Estimates, from a fitted model

For each compound: ML-estimated volume per atom [Å³]; ML-estimated bulk modulus [GPa]; ML-estimated Debye temperature [K]; ML-estimated thermal conductivity k [W/(m K)]
NbAg2P2Se8: 24.0, 28.0, 178, 0.66
Ba2GeTe2S2: 31.7, 30.3, 176, 0.9
Sr2SmCoO5: 14.50, 106, 373, 2.0
CaH4Ir6S2: 12.43, 162, 261, 9
Ba-Hg compound BaHg2: 30.5, 29.6, 126, 9
CeB2Pt3: 14.53, 184, 288, 18
CaSnHgCl8 (calcium tin mercury chloride): 28.2, 15.2, 153, 0.52
Gd3Sn7P4 (gadolinium tin phosphide): 24.3, 63, 242, 12
Rb2Pt3O4: 18.43, 44.2, 176, 3.7
Na7VN4 (sodium vanadium nitride): 14.61, 54, 440, 3.0
Lu-Cu-Sn compound LuCu2Sn2: 19.57, 86, 244, 33
Cu2SiO0.16S1.84Se: 18.57, 83, 307, 0.9
ErBi2O4F (space group P4/mmm): 14.97, 91, 301, 1.7
Na4FeS3 (sodium iron sulfide): 22.3, 32.2, 295, 2.6
KZrAsO5: 15.44, 67, 411, 2.6
CoAlAs (cobalt aluminum arsenide) (space group P21/c): 14.60, 128, 408, 15
Sr2Ni0.59Zn0.41TeO6: 12.49, 137, 393, 2.2
KYMn4O10: 11.36, 130, 499, 2.9
Lu3AlZnCuSe6: 22.1, 66, 232, 1.0
RbCuPH2O5: 12.25, 36.8, 329, 1.9
LuFe4Pd3O12: 10.34, 216, 467, 4.6
Ca-Ir-Al compound CaIrAl: 19.46, 106, 277, 20
Cd2AsF2: 17.88, 66, 225, 2.3
CsDyO2 (cesium dysprosium oxide) (space group R-3m): 18.51, 86, 299, 2.1
C7As2Cl2Ba3: 22.3, 30.4, 219, 2.0
HfAsPt: 16.91, 173, 239, 4.6
LiEu0.08La1.92NbO6: 12.79, 104, 399, 2.1
LuAsS4: 23.2, 42.2, 236, 2.3
Cs2Cr2NiH12O14: 12.08, 21.6, 267, 1.2
Ba6Zr2Si5: 31.6, 35.2, 205, 1.2
Mg5Ta2Al4Bi2O19: 11.19, 144, 498, 2.0
MgZnPt2O6: 10.65, 186, 400, 7.2